Estimates, from a fitted model

# ML-estimated mean atomic volume [Å³/atom]
CuH<sub>4</sub>Na<sub>2</sub>O<sub>10</sub>Se<sub>2</sub> = 10.94
P21/c Ba2PrMoO6 = 15.50
C2/c PbPd(SeO3)2 = 15.70
CdCrH<sub>2</sub>O<sub>5</sub> = 11.75
KZrSe4 = 27.7
Cu2Ag3O4 = 13.31
As<sub>2</sub>CeN<sub>2</sub>O<sub>8</sub> = 15.80
BHIN = 19.14